Crystal; Symmetry; System; Theory; Result
MgCu4Sn-type YMgNi4; -; (100) facet; ML-RPBE; nitrogen adsorption energy calculated with the RPBE functional -0.33 eV
ordered Mg0.5Zn0.5Sn; P4/mmm, tetragonal; (102) facet; an ML model of the study of adsorption in HSE06+D4 (starting from r2SCAN's structures); H adsorption energy (HSE06+D4) 0.21 eV
Tc2ZnB6; Pbam; (001) surface; ML-RPBE; carbon adsorption energy calculated with the RPBE functional 2.32 eV
palladium silicide PdSi; P4/mmm, tetragonal; (101) facet; ML-r²SCAN; ΔE_S* (r2SCAN) -1.10 eV
U2Co3Cu6Ge4Ru3; P4/nmm, tetragonal; (001) facet; an ML model of the study of adsorption in HSE06+D4 (starting from r2SCAN+rVV10's structures); S adsorption energy (HSE06+D4) -2.06 eV
orthorhombic Sm2TiO5; -; (201) facet; ML-r²SCAN; ΔE_F* (r2SCAN) 0.67 eV
Nb3S4; Cmmm; (010) surface; an ML model of the study of adsorption in HSE06+D4 (starting from r2SCAN's structures); H adsorption energy (HSE06+D4) 0.06 eV
K5In5O12; P6mm; (0001) surface; ML-RPBE; hydrogen adsorption energy calculated with the RPBE functional -1.22 eV